Predictions of a model fitted to DFT (not first-principles results)

Sb2Te3 monolayer contacted by NbC(100) by ML-r2SCAN+rVV10 → work of separation without relaxation 0.7 J/m²
monolayer PtSe2 on Cr(110) by ML-r2SCAN+rVV10 → work of separation without relaxation 2.2 J/m²
monolayer SnSe2 on Bi(01-12) by ML-r2SCAN+rVV10 → work of separation without relaxation 0.4 J/m²
monolayer arsenene on Re(10-10) by ML-r2SCAN+rVV10 → work of separation without relaxation 3.6 J/m²
TiS3 monolayer contacted by AuIn2(111) by ML-r2SCAN+rVV10 → work of separation without relaxation 0.6 J/m²
monolayer WSSe (S side down) on Al(111) by ML-r2SCAN+rVV10 → work of separation without relaxation 0.4 J/m²
monolayer Sb2Te3 on Pb(111) by ML-r2SCAN+rVV10 → work of separation without relaxation 0.4 J/m²
monolayer BiOCl on W(111) by ML-r2SCAN+rVV10 → work of separation without relaxation 0.8 J/m²
monolayer antimonene on VN(100) by ML-r2SCAN+rVV10 → work of separation without relaxation 0.6 J/m²
α-In2Se3 monolayer (tetrahedral In down) contacted by Sb(0001) by ML-r2SCAN+rVV10 → work of separation without relaxation 0.2 J/m²
monolayer WS2 on Cu3Au(111) by ML-r2SCAN+rVV10 → work of separation without relaxation 0.7 J/m²
PdSe2 monolayer contacted by 1T-TaS2 by ML-r2SCAN+rVV10 → work of separation without relaxation 0.3 J/m²